crystal & space group & system & functional & remark & result \\
\hline
W (tungsten) & - & Ga in dilute solid solution & ML-r2SCAN & - & heat of solution from its element 0.75 eV \\
orthorhombic SrCaTi$_{2}$O$_{6}$ & Cmmm, orthorhombic & - & ML-r2SCAN+U & - & estimated band gap 2.41 eV \\
orthorhombic CsGdMgSe$_{3}$ & Cmcm, orthorhombic & - & ML-r2SCAN+rVV10 & - & shear modulus 15.9 GPa \\
cubic FeCoRuGe & F-43m, cubic & (211)-oriented surface & ML-r2SCAN & - & work function 4.40 eV \\
tetragonal TiNbC$_{2}$ & I4$_{1}$/amd, tetragonal & - & ML-r2SCAN & - & mean linear thermal expansion at 300 K 6.1 ppm/K \\
amorphous GaSiSeS (atomic ratio Ga:Si:Se:S = 7:14:50:29) & - & - & ML-r2SCAN+D3 & a learned potential made the glass & estimated gap without tail states 1.86 eV \\
orthorhombic SnVTe$_{3}$ & Pnma, orthorhombic & - & ML-r2SCAN+rVV10 & without LO-TO splitting & highest zone-center phonon frequency 224 cm-1 \\
C in Mo at 450 K & - & - & ML-r2SCAN & - & free energy of segregation to grain boundaries -2.28 eV \\